Within ML-r2SCAN+U+rVV10, the (10-10) facet of hexagonal CsNiBr3 (P63/mmc) (from the bulk band edges) is found to have an ionization energy of 5.8 eV.
The (010) surface of K2SO4 (Pnma) (from the bulk band edges) was studied in ML-DFT-HSE06, where its ionization energy equals 7.6 eV.